## ZnLiPS4 [Pna2_1]
ML-r2SCAN results
hole polaron binding energy: 68 meV

## InRhSe4 (indium rhodium selenide) [C2/m]
ML-r2SCAN results
cohesive energy (E_coh): 3.46 eV/atom

## CaYCuAl [F-43m]
ML-r2SCAN results
interband part of Im ε(ω) at a photon energy of 1.25 eV: 10.2

## K2Hg2IrO6 (potassium mercury iridium oxide) [C2/m]
ML-r2SCAN results
spacing of the two lowest conduction bands in the spin channel of the CBM: 0.11 eV